## NiCo3Al2 in P-3m1
ML-revTPSS results
FM stabilisation energy against the most favourable competing order: 2 meV per magnetic atom